Approximate values: calculated results with some random noise added.

According to approximate r²SCAN with HSE06 band edges, the electron barrier for In₂AsP(001) contacted by WIr (remark: this method failed its lab check) equals -0.04 eV.
Based on approximate r²SCAN with HSE06 band edges, the electron barrier for N-terminated diamond(100) contacted by YB₁₂ (remark: this method failed its lab check) is estimated at 0.99 eV.
Estimated electron barrier for the hexagonal SrAg₅(10-10)/monoclinic SrGa₄O₇(100) contact (remark: this method failed a lab check: a barrier's change between two metals on one substrate) (approximate r²SCAN+rVV10 with HSE06 band edges): about 1.4 eV.
Q: What is the approximate r²SCAN with hybrid band edges electron barrier for a-La₀.₇Al₀.₃O₁.₅ on a GaN substrate (remark: a learned potential made the glass; this method failed a lab check: barrier for electrons)? A: about 1.55 eV.
Approximate r²SCAN with HSE06 band edges puts the electron barrier for Zn on InAs(001) (remark: this method failed a lab check: a barrier's change between two contacts on one III–V crystal; this method failed a lab check: a barrier's change between two nitrides or other such compounds on Si or Ge) at about -0.45 eV.
